{"compound": "monoclinic Zn4H5(PH)(PH2)", "space_group": "Cm", "method": "ML-DFT-r2SCAN", "ε_∞ (r2SCAN)": 4.17}